Learned estimates of DFT results for materials that may not exist (not calculations).

When the (11-1) surface of Y4RuBi (C2/c) is calculated with ML-RPBE, the adsorption energy of N by RPBE is -2.1 eV.
When C$_5$H$_{16}$CrN$_2$O$_4$ (P$\bar{1}$, triclinic) (300 K) is calculated with ML-r2SCAN+rVV10, the isotopically pure lattice thermal conductivity is 1.5 W/(m K).
When Pb in Ag at 400 K is calculated with ML-r²SCAN, the free energy of segregation to grain boundaries is -0.3 eV.
We ran ML-r2SCAN, quasi-harmonic to first order on Cu2LiS3 (Cc) and found that its mean linear thermal expansion at 300 K by r2SCAN is 11 10⁻⁶/K.
We ran ML-r2SCAN+rVV10 on amorphous ZrO$_{0.396}$N$_{1.07}$ (remark: a learned potential made the glass) and found that its density is 5.6 g/cm³.
When amorphous Ta77Zr23 oxide is calculated with ML-r2SCAN with HSE06's shift (remark: a learned potential made the glass; this method failed a lab check), the predicted Tauc gap is 4.7 eV.
We ran ML-r²SCAN on Ga$_{16}$AsP$_7$Br$_{24}$ (R3, rhombohedral) and found that its bulk modulus is 17 GPa.
When Fm-3m HoAs(100) on P43212 Cu2S(101) is calculated with ML-r2SCAN+rVV10 with HSE06 band edges (remark: this method failed a lab check; 4f levels left out), the electron barrier is 0.5 eV.
When the barium strontium iron oxide Ba$_2$Sr$_2$Fe$_4$O$_{11}$ (Cmmm, orthorhombic) is calculated with ML-r2SCAN+U (remark: without LO-TO splitting), the highest zone-center phonon is 613 cm-1.
We ran ML-r²SCAN on Ge$_4$S (Pmma, orthorhombic) and found that its shear modulus is 35 GPa.
When the Pd-Ir-Tl compound Pd$_{11}$Ir$_4$Tl$_9$ (Cmmm, orthorhombic) is calculated with ML-r²SCAN, the bulk modulus is 132 GPa.
When Ba3SrIn2Sb2O12 (P21/c) is calculated with ML-r²SCAN, the electronic permittivity is 4.1.
We ran ML-r²SCAN on the (20$\bar{2}$1) face of scandium aluminum carbide Sc$_3$AlC$_2$ (P6$_3$/mmc, hexagonal) and found that its surface energy is 1.4 J/m2.
When the interface of β-Ga$_2$O$_3$ with β-Al$_{1.25}$In$_{0.5}$Ga$_{0.25}$O$_3$ on a ($\bar{2}$01) β-Al$_{0.5}$In$_{0.25}$Ga$_{1.25}$O$_3$ substrate is calculated with an ML model of a dielectric-dependent hybrid + spin-orbit coupling (remark: this method failed a lab check), the hole barrier from the first layer into the second is -0.1 eV.
When the (112) C49 zirconium disilicide surface is calculated with ML-r²SCAN, the surface energy is 1.6 J/m2.
We ran ML-PBEsol on a neutral vacant Se site in protactinium selenide PaSe (Fm$\bar{3}$m, cubic) (in the selenium-rich limit) and found that its formation energy is 4.5 eV.